Surrogate-model predictions

formula, system, method, result
α-Al2O3, As at a site normally held by O and N at a site normally held by O on neighbouring sites, ML-predicted HSE06, binding energy (attraction positive) for As_O(0) + N_O(0) → As_O–N_O(0) 1.53 eV
zinc-blende SiGe, "first-neighbour pair formed by a single H interstitial and the C interstitial, an ordered alloy", ML-HSE06, binding energy of the pair in charge state -1 1.63 eV